Estimates, from a fitted model

# ML-estimated lattice thermal conductivity [W/(m K)]; ML-estimated volume per atom [Å³]; ML-estimated Debye temperature [kelvins]; ML-estimated room-temperature thermal conductivity [W/(m K)]; ML-estimated incompressibility [GPa]
As3 S9 Sb2 1.2 23.9 205 1.32 19
Se3 Sr2 Zn1 1.5 27.0 240 1.29 47
F7 Mg2 S3 Y3 5.5 16.42 418 4.22 80
Ba$_{0.92}$Fe$_4$N$_{11.79}$C$_{0.25}$ 6.4 12.82 402 6.2 71
Li2Ge2Se7 1.8 24.2 199 1.63 24
Ba0.92Fe4N6.02Sb6.02 (space group Im-3) 4.2 15.70 364 3.33 110
Bi9 Cd4 Yb9 (space group Pbam, no. 55) 1.1 30.0 148 0.98 46
Pb$_{0.76}$Sn$_{0.24}$S (space group Pnma, no. 62) 0.66 25.6 193 0.58 38
Ge1 Sb1 Sm3 Te7 0.65 30.1 195 0.59 45
Mn$_{2.69}$Co$_{0.062}$Fe$_{0.558}$Ge 4.6 13.08 393 5.4 100
N3 S1 3.5 14.93 225 4.72 11
Ga1 Ge1 Te3 1.4 29.8 181 1.04 35
Cd3 Ta1 4.1 19.39 250 43.3 100
Cu2 Ge4 S4 Te3 Zn1 1.9 23.1 228 1.30 44
RbNa2AsSe4 0.49 29.0 164 0.78 19
CdTeSb2 0.9 30.2 164 1.15 38